compound & method & remark & valence band offset Ev(first layer) − Ev(second layer) [eV] \\
\hline
NaTaO3/BiGa0.25Sc0.75O3 heterostructure grown on La0.5Bi0.5AlO3(001) & an ML model of a dielectric-dependent hybrid + SOC & this method failed a lab check & -1.41 \\